MnPtNd [Pnma] by ML-r²SCAN -> imaginary part of the interband dielectric function at 0.5 eV 63
CuCoTa [Cmcm] by ML-r²SCAN -> imaginary part of the interband dielectric function at 0.5 eV 45
Zr24Bi7Te9 [P3] by ML-r²SCAN -> imaginary part of the interband dielectric function at 0.5 eV 63
Pt5Bi9Fe6 [P-3] by ML-r2SCAN+rVV10 -> imaginary part of the interband dielectric function at 0.5 eV 84
Ru3Sc3Ge2Si [P-62m] by ML-r²SCAN -> imaginary part of the interband dielectric function at 0.5 eV 7
AlInZrSc [P4mm] by ML-r²SCAN -> imaginary part of the interband dielectric function at 0.5 eV 51
TiYAs2 [P6_3mc] by ML-r²SCAN -> imaginary part of the interband dielectric function at 0.5 eV 23
ZnYBaSi3 [Fmmm] by ML-r²SCAN -> imaginary part of the interband dielectric function at 0.5 eV 33
Ga4Mg6Ba [P-6m2] by ML-r²SCAN -> imaginary part of the interband dielectric function at 0.5 eV 66
CuPd3S6 [R3] by ML-r²SCAN -> imaginary part of the interband dielectric function at 0.5 eV 41
Al6Au3In [P3m1] by ML-r²SCAN -> imaginary part of the interband dielectric function at 0.5 eV 59
NiFe3Ho2 [R-3m] by ML-r²SCAN -> imaginary part of the interband dielectric function at 0.5 eV 58
RuSc2Si2 [C2/m] by ML-r²SCAN -> imaginary part of the interband dielectric function at 0.5 eV 46
Mo2Ti3TaZr6N12 [Cm] by ML-r²SCAN -> imaginary part of the interband dielectric function at 0.5 eV 86
SnGaPt2Y [P4/nmm] by ML-r²SCAN -> imaginary part of the interband dielectric function at 0.5 eV 75
YMnGa6Cu4 [Imm2] by ML-r²SCAN -> imaginary part of the interband dielectric function at 0.5 eV 80
CaLa3Zn2Cu2Au2 [Fm-3m] by ML-r²SCAN -> imaginary part of the interband dielectric function at 0.5 eV 86
Ni7Zr3Sb4 [Pm] by ML-r²SCAN -> imaginary part of the interband dielectric function at 0.5 eV 51
IrWNi6 [I-4m2] by ML-r²SCAN -> imaginary part of the interband dielectric function at 0.5 eV 99
Cu5YAs2 [Immm] by ML-r²SCAN -> imaginary part of the interband dielectric function at 0.5 eV 42
GaAuLa [P6_3/mmc] by ML-r²SCAN -> imaginary part of the interband dielectric function at 0.5 eV 48
Au6Rh4SrBa [P4/mmm] by ML-r²SCAN -> imaginary part of the interband dielectric function at 0.5 eV 58
GaInZn4 [P-6] by ML-r²SCAN -> imaginary part of the interband dielectric function at 0.5 eV 153
Ni2ZnSi [P-6m2] by ML-r²SCAN -> imaginary part of the interband dielectric function at 0.5 eV 24
Zn5Rh2Y5 [C2/m] by ML-r²SCAN -> imaginary part of the interband dielectric function at 0.5 eV 94
HfNbAlTe [P-3m1] by ML-r²SCAN -> imaginary part of the interband dielectric function at 0.5 eV 46
CaSrAs [I4/mmm] by ML-r2SCAN+rVV10 -> imaginary part of the interband dielectric function at 0.5 eV 3.2
La2Rh2Ir [C2/c] by ML-r²SCAN -> imaginary part of the interband dielectric function at 0.5 eV 55
Cu2Ru2LaC [P4/mmm] by ML-r²SCAN -> imaginary part of the interband dielectric function at 0.5 eV 39
HfSCo [P3m1] by ML-r²SCAN -> imaginary part of the interband dielectric function at 0.5 eV 14
Sc2Nb2ZnRu5Pt2 [F-43m] by ML-r²SCAN -> imaginary part of the interband dielectric function at 0.5 eV 70
PdMnMg5 [P-1] by ML-r²SCAN -> imaginary part of the interband dielectric function at 0.5 eV 101